Estimated by a model fitted to DFT

1. hexagonal Pd2Si(11-21)/rock-salt ThSe(100) interface: estimated r²SCAN+rVV10 work of separation 2.03 J/m²
2. β-Mn-type Mo3Al2C(100)/hexagonal Hf(10-10) interface: estimated r²SCAN+rVV10 work of separation 4.53 J/m²
3. tetragonal Ti2N(110)/tetragonal VNi3(001) interface: estimated r²SCAN+rVV10 work of separation 4.4 J/m²
4. hexagonal C(0001)/cuprite Cu2O(110) interface: estimated r²SCAN+rVV10 (remark: this method failed a lab check: work of separation) work of separation 0.65 J/m²
5. bcc V(111)/cubic ZrO2(111) interface: estimated r²SCAN+rVV10 (remark: this method failed a lab check: work of separation) work of separation 2.17 J/m²
6. orthorhombic TiGe2(111)/cubic Mo3Si(100) interface: estimated r²SCAN+rVV10 work of separation 3.7 J/m²
7. P42/n Zr3Si(100) on P63mc MoN(10-10): estimated r²SCAN+rVV10 work of separation 3.91 J/m²
8. P21/m TaSe3(001) on F-43m ZrCoBi(110): estimated r²SCAN+rVV10 (remark: this method failed a lab check: work of separation) work of separation 1.27 J/m²
9. cubic Li2Se(110)/α-Ge3N4(10-10) interface: estimated r²SCAN+rVV10 work of separation 1.66 J/m²
10. tetragonal CuAl2(110)/zinc-blende AlSb(110) interface: estimated r²SCAN+rVV10 (remark: this method failed a lab check: work of separation) work of separation 1.18 J/m²
11. L12 VIr3(100)/cubic Cu3TaSe4(110) interface: estimated r²SCAN+rVV10 (remark: this method failed a lab check: work of separation) work of separation 2.73 J/m²
12. Pbcn Rh2S3(001) on R-3m CuGaO2(01-12): estimated r²SCAN+rVV10 work of separation 0.89 J/m²
13. orthorhombic Nb2C(100)/tetragonal TeO2(100) interface: estimated r²SCAN+rVV10 (remark: this method failed a lab check: work of separation) work of separation 4.04 J/m²
14. bcc Nb(110)/β-Mo2N(101) interface: estimated r²SCAN+rVV10 work of separation 4.73 J/m²
15. Pt(001) on a TiC(001) substrate: estimated r²SCAN+rVV10 (remark: this method has passed no lab check, and failed one on pairs that react) work of separation 3.38 J/m²
16. rutile IrO2(110)/hexagonal NbB2(10-11) interface: estimated r²SCAN+rVV10 work of separation 2.83 J/m²
17. Fm-3m Co(111) on Im-3m Fe(100): estimated r²SCAN+rVV10 work of separation 4.7 J/m²
18. trigonal SrMg2Sb2(0001)/rock-salt NaH(100) interface: estimated r²SCAN+rVV10 work of separation 0.56 J/m²
19. tetragonal NbPd3(001)/cubic YZn(100) interface: estimated r²SCAN+rVV10 work of separation 3.49 J/m²
20. cubic LaMg2(110)/chalcopyrite ZnSnSb2(110) interface: estimated r²SCAN+rVV10 (remark: this method failed a lab check: work of separation) work of separation 1.94 J/m²
21. RuAl(110) on TaN(001) (rock salt structure): estimated r²SCAN+rVV10 (remark: this method has passed no lab check, and failed one on pairs that react) work of separation 3.61 J/m²
22. cubic Fe4N(100)/β-Mo2N(001) interface: estimated r²SCAN+rVV10 work of separation 4.15 J/m²
23. cubic Ir(110)/trigonal ZrTe2(0001) interface: estimated r²SCAN+rVV10 work of separation 1.86 J/m²
24. tetragonal Hf3Ge(100)/cubic ScPt3(100) interface: estimated r²SCAN+rVV10 work of separation 5.14 J/m²